ML estimates

At the ML-r²SCAN level, CoAcC2 (space group #76) (temperature: 300 K) shows a median MFP of heat-carrying phonons of 79 nm.
At the ML-r²SCAN level, SrCaPd2 (space group P4/mmm) shows a ħω of the lowest plasmon of 9 eV.
According to ML-r²SCAN with HSE06's shift, non-crystalline Si–O (76 at.% Si and 24 at.% O, 2.487 g/cm3) (remark: a learned potential made the glass; this method failed a lab check) has a real part of the refractive index at 633 nm of 3.6.
According to ML-r²SCAN, Sc2Nb11C10 (space group I-4) has a Young's modulus of elasticity of 370 GPa.